# Estimates from a network trained on simulations for materials that may not exist

With ML-r2SCAN+rVV10, we obtain for In2AuCuTe4 (I-4, tetragonal) an E(VB) − E(VB−1) of 0.001 eV.